Machine-learning estimates, not calculations

Q: What does estimated r2SCAN+rVV10 give for P63/mmc Nb2GaC(0001) on Pm-3n V3Si(111)?
A: The separation work is 4.31 J/m2.

Task: estimate the estimated r2SCAN+rVV10 result for a film of cubic Pb(111) on monoclinic Nb2Se(100).
Answer: separation work 1.31 J/m2

Q: What does estimated r2SCAN+rVV10 give for a film of cubic CuAu3(111) on hexagonal Hf2S(0001)?
A: The separation work is 4.11 J/m2.

Task: estimate the estimated r2SCAN+rVV10 result for Pm-3m RuAl(100) on Pm-3m TbHg(100).
Answer: separation work 4.45 J/m2

Q: What does estimated r2SCAN+rVV10 give for a Sb(0001)/NbB(111) stack (remark: this method has passed no lab check, and failed one on pairs that react)?
A: The ideal work of separation (W_sep) is 1.48 J/m2.

Task: estimate the estimated r2SCAN+rVV10 result for Fd-3m Y2Ti2O7(100) on I4/mmm Ca4As2O(001).
Answer: separation work 0.95 J/m2

Q: What does estimated r2SCAN+rVV10 give for a film of cubic Ba3SnO(110) on orthorhombic CdP2(100) (remark: this method failed a lab check: work of separation)?
A: The separation work is 1.03 J/m2.

Task: estimate the estimated r2SCAN+rVV10 result for a film of tetragonal NbPd3(101) on cubic ScSb(100).
Answer: separation work 2.39 J/m2

Q: What does estimated r2SCAN+rVV10 give for P63/mcm Y5Si3(10-10) on Pm-3m TiTc(110)?
A: The separation work is 3.62 J/m2.

Q: What does estimated r2SCAN+rVV10 give for P6222 NbGe2(10-10) on Pnna GeAsSe(001) (remark: this method failed a lab check: work of separation)?
A: The separation work is 1.17 J/m2.

Task: estimate the estimated r2SCAN+rVV10 result for Fd-3m LuRh2(100) on P63/mmc WB2(0001).
Answer: separation work 4.58 J/m2

Task: estimate the estimated r2SCAN+rVV10 result for a film of tetragonal YSi2(001) on cubic RbAu(100) (remark: this method failed a lab check: work of separation).
Answer: separation work 1.51 J/m2

Q: What does estimated r2SCAN+rVV10 give for a film of cubic PaIr3(111) on cubic CsF(100) (remark: this method failed a lab check: work of separation)?
A: The separation work is 1.02 J/m2.

Q: What does estimated r2SCAN+rVV10 give for a film of trigonal CaI2(0001) on orthorhombic BiNbO4(010)?
A: The separation work is 0.2 J/m2.

Task: estimate the estimated r2SCAN+rVV10 result for a film of orthorhombic TaB(001) on tetragonal TiSb2(101).
Answer: separation work 2.95 J/m2

Q: What does estimated r2SCAN+rVV10 give for a film of tetragonal RbN3(001) on cubic RbF(100)?
A: The separation work is 0.17 J/m2.